Ca2Sn(001) [Pnma] with a MoS2(0001) [R3m] overlayer, fit 3 by ML-r²SCAN+rVV10 with HSE06 band edges -> valence offset (film less substrate) -1.19 eV
Ga4Cu6Sc (space group P-6m2) by ML-r²SCAN+rVV10 -> shear modulus 40.2 GPa
CsBiSe3 (space group P-1) by ML-r²SCAN+rVV10 -> predicted band gap 1.15 eV
amorphous Y0.61La0.23Ba0.16O1.42 by ML-r²SCAN+rVV10 (remark: a learned potential made the glass) -> density 5.35 g/cm³
ZrRh3Zn2 (space group P63/mmc), (11-20) surface by ML-r2SCAN meta-GGA -> work function 4.48 eV
(001) WIn2N4 surface (space group Imma), from the bulk band edges by ML-r2SCAN meta-GGA -> ionization potential 5.66 eV
LaH2–SiGe(001) interface by ML-r2SCAN meta-GGA -> interface energy -0.19 J/m²
junction between PbZr0.25Sn0.75O3 and LaScO3 on a (001) KTaO3 substrate by an ML model of a dielectric-dependent hybrid + spin-orbit coupling (remark: this method failed a lab check) -> electron barrier from the first layer into the second 2.40 eV
TaLi2CsSi4O12 (space group C2) by ML-r2SCAN meta-GGA -> electron effective mass 3.7 m_e
CaZnRh2O5 (space group Pnma) by ML-r2SCAN meta-GGA -> formation energy -1.60 eV/atom
Au(111) [Fm-3m]/GaGeTe(0001) [R-3m] stack by ML-r²SCAN+rVV10 with HSE06 band edges (remark: this method failed a lab check) -> electron barrier 0.40 eV
indium gallium zinc oxide (ZnInGaO4) (space group R3m), Al_{Zn} center, growth conditions most conducive to defect formation by ML-r²SCAN with HSE06 band edges (remark: further charges may be stable) -> formation energy with Fermi level in mid gap -1.28 eV
RhNi4O6 (space group C2) by ML-HSE06 hybrid DFT -> predicted band gap 1.03 eV
NbGaSr2O6 (space group P21/c), for T = 300 K by ML-r²SCAN+U -> isotopically pure lattice thermal conductivity 3.9 W/(m K)
amorphous Ti0.39Y0.31Nb0.3O1.995 by ML-r2SCAN meta-GGA (remark: a learned potential made the glass) -> static dielectric constant 24.7
MgCl2F8 (space group P31m) by ML-r²SCAN+rVV10 -> shear modulus 11.5 GPa
amorphous Si0.89B0.11OxNy (N/(N+O) = 0.25) by ML-r²SCAN+rVV10 (remark: a learned potential made the glass) -> density 2.38 g/cm³
Nb3Se4(10-10) [P63/m]/ScAlN2(010) [Pmc21] [wurtzite (10-10)] stack by ML-r²SCAN+rVV10 (remark: this method failed a lab check) -> work of separation 1.57 J/m²
(410) IrP4Se2 surface (space group Pnma), from the bulk band edges by ML-r²SCAN+rVV10 -> ionization potential 5.33 eV
amorphous Al0.57Sr0.22La0.21OxNy (N/(N+O) = 0.35) by ML-r2SCAN meta-GGA (remark: a learned potential made the glass) -> predicted gap with tail states 2.58 eV
ZnTlRbCl4 (space group P21/m) by ML-HSE06 hybrid DFT -> predicted band gap 5.27 eV
VInF3 (space group C2/m) by ML-r²SCAN+U, with HSE06's ε∞ -> static dielectric constant 14.7
K2Ni12As7 (space group P-6) by ML-r2SCAN meta-GGA -> formation energy -0.31 eV/atom
YIr3O6 (space group R-3) by ML-r2SCAN meta-GGA -> bulk modulus 180 GPa
amorphous Nb0.84Si0.1Zr0.06O2.42 by ML-r²SCAN with HSE06's shift (remark: a learned potential made the glass; this method failed a lab check) -> predicted Tauc gap 4.21 eV
Fr7Sr2As8Au15 (space group R3), temperature: 300 by ML-r²SCAN+rVV10 -> mean lattice thermal conductivity with one isotope of each element at 300 K by the Boltzmann equation in r2SCAN 0.276 W/(m K)
SnCd3Sb8Au2Br16 (space group P3m1) by ML-r2SCAN meta-GGA -> electronic permittivity by r2SCAN 5.95
Mn4Ag2Au2N (space group I4/mmm) by ML-r2SCAN meta-GGA -> shear modulus 46.9 GPa
C18H16ClNO (space group P21) by ML-HSE06 hybrid DFT -> formation energy -0.08 eV/atom
Ta2Bi2NiO9 (space group Cmc21), N_{O} center by ML-HSE06 hybrid DFT (remark: further charges may be stable) -> transition level above valence band (+1/0) 0.87 eV
amorphous Zn58Si27W15 oxide by ML-r²SCAN with HSE06's shift (remark: a learned potential made the glass; this method failed a lab check) -> predicted Tauc gap 4.20 eV
(100) Ge2TiO6 surface (space group Pca21) by ML-r2SCAN meta-GGA -> surface energy 0.84 J/m2